Within ML-r2SCAN meta-GGA, Mg5Ta2Nb2B10 (Pmn21) is found to have a ρ0λ product of 23.3 ×10⁻¹⁶ Ω m².

Within ML-r2SCAN meta-GGA, PdNiGa4 (P4/mmm, tetragonal) is found to have a ρ0λ product of 8.5 ×10⁻¹⁶ Ω m².